Estimates for ideal, clean interfaces

Q: What does surrogate r2SCAN+rVV10 give for BiNbO<sub>4</sub>(100)/RbTbSe<sub>2</sub>(10-14)?
A: The work of separation (WoS) is 0.77 J/m^2.

Task: estimate the surrogate r2SCAN+rVV10 result for AuZn(100)/KLuS<sub>2</sub>(10-11) (remark: this method failed a lab check: work of separation).
Answer: work of separation (WoS) 0.61 J/m^2